Estimates, from a fitted model

# ML-estimated Debye temperature [kelvin]; ML-estimated bulk modulus [GPa]; ML-estimated room-temperature thermal conductivity [W/(cm K)]; ML-estimated modulus of rigidity [GPa]
Cd2.99Y0.01Sb1.5Bi0.5, 132 45.5 0.0071 12.3
NbGeLi2, 393 80 0.184 54
Li2CoP, 472 61 0.164 40.4
Ba0.99Ca0.01Ce0.7La0.2In0.1O2.85, 351 99 0.0196 47.8
ScSiPt, 312 163 0.171 65
Tl(RhTe)2 [I4/mmm, no. 139], 164 48.6 0.075 21.3
IrGe2, 255 166 0.180 41.8
K2Ga2N2O7, 276 31.7 0.0166 13.1
PPdS3, 191 18.5 0.0455 11.3
Hf0.2Ti0.8, 304 102 0.168 44.0
Se6PrSb4, 200 46.9 0.0075 21.6
Ba4Pt3O10, 277 103 0.0205 39.8
Ga5VEu, 307 74 0.105 53
Zr0.95Hf0.05Zn2 [Fd-3m, no. 227], 332 109 0.191 61
La3(Si3Mg4)2, 425 61 0.0271 46.3
YPt5, 279 200 0.290 87